Estimates for ideal, clean interfaces

Calculations on CsCl-type HoRh(110) deposited on trigonal SiO$_2$(10$\bar{1}$1) with surrogate r2SCAN+rVV10 (remark: this method failed a lab check: work of separation) yield a separation work of 3.2 J m-2.